Surrogate-model predictions

formula & theory & remark & work of separation [J/m²] \\
\hline
orthorhombic magnesium tetraboride (100)/cubic gallium antimonide (111)B interface & surrogate r²SCAN+rVV10 & - & 1.14 \\
C40 tantalum digermanide (0001)/rhombohedral indium fluoride (0001) interface & surrogate r²SCAN+rVV10 & this method failed a lab check: work of separation & 1.23 \\
hexagonal strontium(0001)/B2 YAg(111) interface & surrogate r²SCAN+rVV10 & - & 1.38 \\
bcc niobium(110)/rhombohedral trinickel diselenide (10$\bar{1}$1) interface & surrogate r²SCAN+rVV10 & - & 3.09 \\
R-3c GaF3(0001) on Pnma BiF3(101) & surrogate r²SCAN+rVV10 & - & 0.62 \\
CrB-type nickel monoboride (010)/rock-salt thorium monophosphide (100) interface & surrogate r²SCAN+rVV10 & - & 2.21 \\
Pnma PtSi(011) on I4/mcm BaTe2(101) & surrogate r²SCAN+rVV10 & this method failed a lab check: work of separation & 1.31 \\
hexagonal tantalum disilicide (0001)/cubic potassium hexafluorosilicate (111) interface & surrogate r²SCAN+rVV10 & this method failed a lab check: work of separation & 0.36 \\
R-3m Sb(0001) on R-3m KPrO2(10-14) & surrogate r²SCAN+rVV10 & this method failed a lab check: work of separation & 0.35 \\
monoclinic CuAl(10$\bar{1}$)/hexagonal cadmium(0001) interface & surrogate r²SCAN+rVV10 & - & 1.57 \\
Fd-3m ZrW2(100) on Pnma Sb2S3(100) & surrogate r²SCAN+rVV10 & this method failed a lab check: work of separation & 3.53 \\
cubic Pd$_{3}$Sn(100)/tetragonal Ca$_{4}$Sb$_{2}$O(001) interface & surrogate r²SCAN+rVV10 & this method failed a lab check: work of separation & 1.98 \\
rhombohedral yttrium iodide (0001)/cubic barium oxide (100) interface & surrogate r²SCAN+rVV10 & - & 0.21 \\
Fm-3m HfB12(100) on R-3c Ti2O3(01-12) & surrogate r²SCAN+rVV10 & - & 2.79 \\
orthorhombic hafnium monosilicide (110)/hexagonal titanium diboride (0001) interface & surrogate r²SCAN+rVV10 & - & 4.13 \\
cubic zinc sulfide (100)/orthorhombic La$_{3}$TaO$_{7}$(100) interface & surrogate r²SCAN+rVV10 & - & 1.66 \\
cubic scandium antimonide (100)/cubic HfW$_{2}$(100) interface & surrogate r²SCAN+rVV10 & - & 2.6 \\
P63/mmc WB2(0001) on P63/mmc Ta2GaC(0001) & surrogate r²SCAN+rVV10 & - & 6.68 \\
P4/nmm NdOCl(001) on Fddd RuGa2(001) & surrogate r²SCAN+rVV10 & - & 0.43 \\
half-Heusler lithium zinc phosphide (110)/fluorite thorium dioxide (110) interface & surrogate r²SCAN+rVV10 & - & 1.48 \\
β-WP$_{2}$(010)/cubic barium telluride (100) interface & surrogate r²SCAN+rVV10 & this method failed a lab check: work of separation & 0.61 \\
tetragonal dinickel boride (110)/hexagonal scandium oxysulfide (0001) interface & surrogate r²SCAN+rVV10 & this method failed a lab check: work of separation & 1.36 \\
orthorhombic Hf$_{3}$AlN(001)/bcc lithium(110) interface & surrogate r²SCAN+rVV10 & - & 1.92 \\
fcc palladium(110)/chalcopyrite silver aluminum telluride (110) interface & surrogate r²SCAN+rVV10 & this method failed a lab check: work of separation & 2.44 \\
rhombohedral PdCoO$_{2}$(01$\bar{1}$2)/rhombohedral copper gallium oxide (01$\bar{1}$2) interface & surrogate r²SCAN+rVV10 & this method failed a lab check: work of separation & 1.03 \\
Ag(111) on Ti-ended Ti3AlC2(0001) (312 MAX structure) & surrogate r²SCAN+rVV10 & this method has passed no lab check, and failed one on pairs that react & 3.29 \\
beryllium(0001)/Sr-terminated SrVO$_{3}$(001) interface & surrogate r²SCAN+rVV10 & this method has passed no lab check, and failed one on pairs that react & 1.09 \\
delafossite PtCoO$_{2}$(01$\bar{1}$2)/monoclinic CuAl(11$\bar{2}$) interface & surrogate r²SCAN+rVV10 & - & 2.62 \\
monoclinic Ta$_{2}$Te$_{3}$(20$\bar{1}$)/orthorhombic ditungsten carbide (010) interface & surrogate r²SCAN+rVV10 & - & 1.76 \\
tetragonal copper dialuminide (110)/cubic BaMoO$_{3}$(111) interface & surrogate r²SCAN+rVV10 & - & 2.43 \\
P6/mmm VB2(10-12) on R-3m LiPb(11-20) & surrogate r²SCAN+rVV10 & - & 2.33 \\
fcc rhodium(100)/hexagonal samarium(0001) interface & surrogate r²SCAN+rVV10 & - & 4.69 \\